Surrogate-model predictions

Formula	Symmetry	Case	Theory	Result
monoclinic HfO2	P21/c	complex of an extra, interstitial N atom and an extra, interstitial N atom	surrogate HSE06	fixed-charge binding energy for N_i(-3) + N_i(-3) → N_i–N_i(-6) -1.05 eV
diamond cubic Si	Fd-3m	K on Si's site next to interstitial C	ML-HSE06	binding energy with pair and constituents neutral 1.74 eV